Estimates for ideal, clean interfaces

surrogate r2SCAN+rVV10 run on film of ζ-Fe2N-type V2C(010) on rhombohedral TlBiTe2(0001) (remark: this method failed a lab check: work of separation) finished: separation work = 1.6 J/m2